Machine-learning estimates, not calculations

Within surrogate r2SCAN+rVV10, the Cu₃Au(111)/Ta₂O₅(100) interface (remark: this method failed a lab check: a work of adhesion's change between two substrates) is found to have a separation work of 1.05 J/m².